Machine-learning estimates (not simulated directly).

compound  space group  theory  remark  result
crystalline Zr3TiN4 on amorphous Al2O3 with 4.5 O/nm² between them  -  ML-r2SCAN  a learned potential made the glass; this method failed a lab check  effective work function 4.64 eV
TiPt3/H-terminated diamond(001) interface  -  ML-r2SCAN with HSE06 band edges  this method failed a lab check  electron barrier 4.90 eV
TmAgAu  Imma  ML-r2SCAN  -  formation energy -0.57 eV per atom
Ge2Sr3Zn4 (20-1)  C2/m, monoclinic  ML-r2SCAN  -  work function 2.97 eV
La4MgTe7  Cm, monoclinic  ML-HSE06  -  predicted band gap 0.91 eV
GaP0.125As0.875/In0.0625Al0.4375Ga0.5As0.5P0.5 heterojunction grown on GaAs(110)  -  ML-HSE06+SOC  this method failed a lab check  electron barrier from the first layer into the second 0.22 eV
CaMgS2  Cmcm  ML-r2SCAN  -  predicted band gap 3.18 eV
β-Al0.75In0.25GaO3/β-Al0.5In0.25Ga1.25O3 on β-Ga2O3(001)  -  an ML model of a dielectric-dependent hybrid+SOC  this method failed a lab check  hole barrier from the first layer into the second -0.09 eV
AlTe2I  I212121  ML-HSE06+D3  -  predicted band gap 1.63 eV
Se6Ta2V  Cm, monoclinic  ML-r2SCAN+rVV10  -  plasma frequency 1.05 eV
S40Si5Ti4W5Zr6 (11-20)  P3m1, trigonal  ML-r2SCAN+rVV10  -  work function 5.36 eV
a-Hf15Y9.5Al9.1Zr5.9O42.4N18.2  -  ML-r2SCAN+rVV10  a learned potential made the glass  formation energy -3.01 eV/atom